Machine-learning estimates, not calculations

[ML-r2SCAN+rVV10] Fd-3m SrPd2(100) on Fd-3m Pd13Te3(100): work per unit area to separate the interface into two free surfaces = 2.88 J m-2
[ML-r2SCAN+rVV10] monoclinic TiS3(001)/cubic Ge(110) stack: work per unit area to separate the interface into two free surfaces = 0.58 J m-2
[ML-r2SCAN+rVV10] cubic Ar(111)/tetragonal Sr2TiO4(110) stack: work per unit area to separate the interface into two free surfaces = 0.15 J m-2
[ML-r2SCAN+rVV10] MoSi2(101)–Pd(111) interface (remark: this method has passed no lab check, and failed one on pairs that react): reversible work per unit area to separate the interface into two free surfaces = 4.38 J m-2
[ML-r2SCAN+rVV10] fcc Cu(100)/cubic Mg2Sn(111) stack (remark: this method failed a lab check: work of separation): work per unit area to separate the interface into two free surfaces = 1.57 J m-2
[ML-r2SCAN+rVV10] hexagonal PtSn(10-10)/orthorhombic CoAsS(120) stack (remark: this method failed a lab check: work of separation): work per unit area to separate the interface into two free surfaces = 1.21 J m-2
[ML-r2SCAN+rVV10] antifluorite Rh2P(110)/tetragonal Nb4O5(100) stack: work per unit area to separate the interface into two free surfaces = 3.37 J m-2
[ML-r2SCAN+rVV10] B-terminated NbB2(0001)–Ga(010) interface (remark: this method has passed no lab check, and failed one on pairs that react): reversible work per unit area to separate the interface into two free surfaces = 2.42 J m-2